Predictions of a model fitted to DFT for known or invented materials (not first-principles results):

Y3AgSnSe7 in P6_3, no. 173 by ML-DFT-r2SCAN -> ion-clamped dielectric constant (r²SCAN) 8.3
CsBaCa2SiAs in R3, no. 146 by ML-DFT-r2SCAN -> ion-clamped dielectric constant (r²SCAN) 8.4
BaMo2O4(PO4)2 in P2_1/c, no. 14 by ML-DFT-HSE06 -> ε_∞ 3.25
K5InO4 in Pmmn, no. 59 by ML-DFT-HSE06 -> ε_∞ 2.69
SbVO5 in Cc, no. 9 by ML-r2SCANh -> ε_∞ 3.89
NaLaW2O8 (sodium lanthanum tungstate) in C2, no. 5 by ML-DFT-r2SCAN -> ion-clamped dielectric constant (r²SCAN) 3.92
ZnMnSeO6 in P312, no. 149 by ML-r2SCAN+U and HSE06 -> ε_∞ 4.87
Ti4Si3GePb8O24 in P4mm by ML-HSE06, on the structure from r2SCAN+U -> high-frequency dielectric constant (HSE06) 4.92
K4SBrCl in P1, no. 1 by ML-DFT-HSE06 -> ε_∞ 2.54
CsLaMo2O8 in P2/c, no. 13 by ML-DFT-HSE06 -> ε_∞ 3.23
Li2NbO6 in Amm2, no. 38 by ML-DFT-HSE06 -> ε_∞ 3.18
BiGaGe7O18 in P42nm by ML-DFT-HSE06 -> ε_∞ 4.21
Sn4Si2Se3O5 in P1, no. 1 by ML-HSE06, on the structure from r2SCAN+rVV10 -> high-frequency dielectric constant (HSE06) 5.88
Ag2ScAlO4 in P-3m1, no. 164 by ML-DFT-r2SCAN -> ε_∞ 5.39
K3Au3Sb2 in R-3m by ML-r2SCAN and r2SCAN+rVV10 -> ε_∞ 9.8
CuHgPaTe3 in P2_1/m, no. 11 by ML-DFT-r2SCAN -> ε_∞ 12.9
SrKInSe3 in Cmcm, no. 63 by ML-DFT-r2SCAN -> ion-clamped dielectric constant (r²SCAN) 4.96
Y2GeO5 (yttrium oxyorthogermanate) in Cmcm, no. 63 by ML-DFT-r2SCAN -> ion-clamped dielectric constant (r²SCAN) 3.52
Cu2GaBS4 in I-42m by ML-DFT-HSE06 -> ε_∞ 6.53
SrNi2(AsO4)2 in R-3 by ML-HSE06, on the structure from r2SCAN+U -> ε_∞ 3.37
RbPaAs2 in R-3m by ML-DFT-HSE06 -> ε_∞ 8.8
Zn2Ag2SeS7 in P1, no. 1 by ML-HSE06, on the structure from r2SCAN+rVV10 -> high-frequency dielectric constant (HSE06) 6.28
Mg6TeSe5 in C2/m, no. 12 by ML-r2SCAN and r2SCAN+rVV10 -> ε_∞ 6.17
ThTe2 (thorium ditelluride) in I4_1md, no. 109 by ML-r2SCAN and r2SCAN+rVV10 -> ε_∞ 12.9